Surrogate-model predictions

Q: What does ML-predicted r²SCAN+rVV10 give for lanthanum yttrium oxide (001) with a zinc diselenide (110) overlayer?
A: The ideal work of separation (W_sep) is 1.29 J m⁻².